# Surrogate-model predictions for possibly hypothetical materials (not simulated directly)

Crystal & Symmetry & Functional & r2SCAN electronic dielectric constant \\
\hline
NaIn$_3$Ag$_2$Se$_2$S$_4$ & P2$_1$, No. 4 & ML-DFT-r2SCAN & 6.0 \\